Estimated by a model fitted to DFT

At the estimated HSE level, Sc on Si's site next to Zr on Si's site in beta-Si3N4 (space group P63/m) (remark: shallow levels aren't counted) shows an ε(-/2-) − E_v of 4.88 eV.
According to ML-predicted HSE, Li on Zr's site next to Sc on Hf's site in HfZrO4 (space group Pc) (an ordered alloy) has a binding energy of the complex (positive = bound) for neutral defects of 1.02 eV.
According to ML-estimated HSE, interstitial aluminum (Al_i) diffusion in SiO2 (silica) (space group #154) (α-quartz, neutral charge state) has a migration barrier of 1.18 eV.
At the ML-estimated HSE level, a substitutional carbon impurity at the oxygen site complexed with a substitutional iron impurity at the gallium site (C_O–Fe_Ga) in β-gallium oxide (space group #12) shows a binding energy of the complex (positive = bound) for (C_O-Fe_Ga)′′ from C_O′ + Fe_Ga′ of -0.25 eV.
At the estimated HSE level, a substitutional strontium impurity at the aluminum site complexed with a substitutional tantalum impurity at the aluminum site (Sr_Al–Ta_Al) in zinc-blende aluminum arsenide (space group #216) shows a binding energy of the complex (positive = bound) for (Sr_Al-Ta_Al)^{•} from Sr_Al′ + Ta_Al^{••} of 0.77 eV.
According to ML-HSE, a substitutional sulfur impurity at the oxygen site complexed with a substitutional zirconium impurity at the hafnium site (S_O–Zr_Hf) in polar orthorhombic hafnium oxide (space group #29) (remark: shallow levels aren't counted) has an ε(2+/0) − E_v of 1.99 eV.
According to surrogate HSE, interstitial copper complexed with interstitial nickel (Cu_i–Ni_i) in c-silicon (remark: shallow levels aren't counted) has an ε(+/0) − E_v of 0.97 eV.
According to ML-r²SCAN, Br migration by the interstitial mechanism in In2O3 (space group Ia-3) (bixbyite, charge +3) has a migration barrier of 1.41 eV.
At the ML-estimated r²SCAN level, interstitial antimony (Sb_i) diffusion in C (carbon) (space group #227) (diamond-cubic, 1- charge state) shows a migration barrier of 5.8 eV.
According to ML-predicted HSE, C on S's site next to interstitial Li in 2H-MoS2 (space group P63/mmc) has a binding energy of the complex (positive = bound) for neutral defects of 1.63 eV.
At the surrogate HSE level, As on Mg's site next to Cl on O's site in MgO (space group Fm-3m) (remark: shallow levels aren't counted) shows an ε(4+/3+) − E_v of 1.63 eV.
According to ML-estimated HSE, a substitutional germanium impurity at the scandium site complexed with interstitial beryllium (Ge_Sc–Be_i) in cubic scandium oxide has a binding energy of the complex (positive = bound) for neutral defects of 2.77 eV.
According to ML-predicted HSE, interstitial phosphorus (P_i) diffusion in CdTe (cadmium telluride) (space group #216) (zinc-blende, 5+ charge state) has a migration barrier of 1.83 eV.
According to ML-predicted HSE, a substitutional lanthanum impurity at the gallium site complexed with interstitial potassium (La_Ga–K_i) in hexagonal gallium nitride has a binding energy of the complex (positive = bound) for (La_Ga-K_i)^{•} from La_Ga^{×} + K_i^{•} of 0.17 eV.
At the ML-HSE level, a substitutional bismuth impurity at the carbon site complexed with a substitutional scandium impurity at the silicon site (Bi_C–Sc_Si) in 4H-silicon carbide (space group #186) shows a binding energy of the complex (positive = bound) for (Bi_C-Sc_Si)^{×} from Bi_C^{•} + Sc_Si′ of 0.91 eV.
According to estimated r²SCAN, interstitial platinum (Pt_i) diffusion in Si2N2O (disilicon dinitride oxide) (space group #36) (orthorhombic, 1+ charge state) has a migration barrier of 0.63 eV.